ML-r2SCAN+rVV10 with HSE06 band edges predicts that InSe(0001) (P6₃/mmc)/trigonal La₂O₃(0001), fit 3 has a VBO (InSe relative to La₂O₃) of 0.5 eV.
ML-DFT-r2SCAN predicts that C₁₅H₇N₅Se (space group P2₁/c) (calculated at 300 K) has an isotopically pure κ_ph of 1.7 W/m·K.
ML-DFT-r2SCAN predicts that a (100)-oriented CuAuHf₄ surface (space group P4/mmm) has a workfunction of 3.6 eV.
ML-r2SCAN with HSE06 band edges gives GaN(0001̄) contacted by ZrNi₃ (remark: this method failed a lab check) a barrier height Φ_Bn of 1.0 eV.
ML-RPBE gives a (100)-oriented Zr₃Ir₂Ti surface (space group I4̄3m) a CH₃ adsorption energy (RPBE) of 0.0 eV.
ML-DFT-r2SCAN gives amorphous Fe₈₄Ni₇Zr₉ (remark: a learned potential made the glass; the modulus is about 15% above a fully relaxed glass's) an elastic modulus of 135 GPa.
ML-DFT-r2SCAN predicts that MnFe₃ (space group Pm3̄m) has a plasma frequency of 4.7 eV.
ML-RPBE gives a (110)-oriented AlPdSb surface (space group F4̄3m) a ΔE_H (RPBE) of 0.0 eV.